Surrogate-model predictions

Formula, Theory, Remark, Separation work [J m⁻²]
film of CoPt(100) (P4/mmm) on Ga₂AsP(112) (P4̄m2) [zincblende (110)], ML-r2SCAN+rVV10, this method failed a lab check: work of separation, 2.44